Estimates, from a fitted model

<!-- YSi2Pd4 (No. 65) ML-estimated thermal expansion coefficient: 11.8 10⁻⁶/K -->